Within ML-r2SCAN with HSE06's shift, amorphous 35.1Al2O3–37.8HfO2–27TiO2 (mol%) (remark: a learned potential made the glass; this method failed a lab check) is found to have an estimated Eg (Tauc) of 4.35 eV.